Properties predicted by machine learning for real and hypothetical materials (not calculations)

Calculations on Mn4CoAu5 [P4/mmm] with ML-r2SCAN meta-GGA yield a compression modulus of 129 GPa.
With ML-r2SCAN meta-GGA, we obtain for Zn2SiO4 [R-3] a compression modulus of 136 GPa.